Approximate values: calculated results with some random noise added.

According to approximate DFT-r2SCAN, the transition level above valence band (-1/-2) for the complex formed by a Ga-on-Zn antisite defect and an In-site vacancy in InGaZnO<sub>4</sub> (P2/m, ordered alloy) (remark: Ga_Zn–v_In can rearrange into a lower defect) equals 0.7 eV.
The approximate DFT-r2SCAN number for the lowest energy found relative to the nearest pair (charge +2, 3.73 Å apart) of B on Ga's site next to F on N's site in wurtzite GaN (P63mc) is 1.13 eV.
Approximate DFT-r2SCAN migration barrier (in all three dimensions) for interstitial P diffusion in α-quartz GeO<sub>2</sub> (P3<sub>1</sub>21, q=-1) (remark: In r2SCAN a form with the displaced host atom further from the guest, or the host further rearranged, lies up to 0.3 eV below the lowest compact form): about 2.04 eV.
The transition level above valence band (0/-1) obtained with approximate PBE0 for N on O's site in rutile SnO2 (P42/mnm) is 2.84 eV.
Modelling Sb in place of As at the interface of AlAs on GaAs(001) (1.56×10¹⁴ per cm²) with approximate DFT-HSE06, one finds that the segregation energy (from the interior of AlAs) is about -0.26 eV.
Result for interstitial N diffusion in zinc-blende AlAs (F-43m, q=-1), approximate DFT-r2SCAN level, migration barrier (in all three dimensions): about 1.27 eV.
